Estimates, from a fitted model

Columns: ML-estimated thermal conductivity [W/(m K)]; ML-estimated Debye temperature [kelvins]; ML-estimated linear thermal expansion coefficient [ppm/°C]; ML-estimated shear modulus [GPa]
Ca0.96Co0.04CO3 (R-3c, no. 167) = 3.1, 506, 16, 36.2
Cs3VSe4 = 0.61, 121, 29, 6.0
NaCd2Zn6HSe9 = 1.5, 222, 10, 19.6
P1.8V0.2O5 = 3.8, 465, 12, 29.7
Co2CuAs2H2O9 = 2.9, 403, 9, 35.6
BaGa6GeS11 = 0.9, 287, 10, 22.8
Y2Pt = 4.7, 205, 13, 24.7
KZnBi = 2.1, 171, 26, 14.9
K0.01Na0.99Br = 2.4, 219, 42, 11.5
B4.222Ru0.98Rh0.02 = 33, 808, 7.0, 168
AsSrFO2 = 1.5, 300, 19, 27.9
SrGa2P2 = 5.9, 360, 10, 45.4
MnOsP = 10, 374, 9, 110
VCuO2 = 5.0, 446, 9, 55
Y2C2O7 = 2.8, 514, 12, 54
BaGa2SnS6 = 0.9, 251, 11, 19.9
La3SbRh6O16 = 2.8, 384, 9, 54
PrB5ClO11 = 3.4, 469, 12, 33.9
Cu0.03Tm0.97CoIn5 = 47, 246, 16, 38.9
KCaGaP2 = 3.0, 319, 16, 25.1
ZrHf4P2 = 6.8, 283, 9, 79
Hg0.9Sr0.1F2 (Fm-3m, no. 225) = 1.1, 189, 21, 16.9
Cu0.75Ag0.16Li0.04InTe2 = 1.7, 185, 9, 17.8
Al2S5Sr2 = 1.3, 310, 12, 25.1